Wherever a method is named below, the value is a machine-learned estimate of what it would give, not a calculation or measurement. Some random noise has been added.

Note on the Ta interstitial sitting between the LaSi2 film and the SiGe(001) surface (remark: an idealized interface): dopant segregation energy (positive if the dopant prefers the semiconductor interior to every interface site) with surrogate r2SCAN is -2.06 eV.
For a system consisting of Ce(001) deposited over O at 0.30 monolayer coverage on Ta2C(01-12) (anti-CdI2 structure) (remark: not checked against measurements), the surrogate r2SCAN relaxed separation energy per unit area is about 2.69 J/m².
The surrogate HSE06 result for the total association energy (energy released when the vacancy and all dopants come together, all species neutral) of the ZnBe2V complex in germanium is 2.4 eV.
The surrogate HSE06 pair binding energy (energy of the isolated neutral defects minus that of the neutral pair) for the 1NN complex of Pt at an interstitial site with the Sc_i defect in silicon is 1.4 eV.
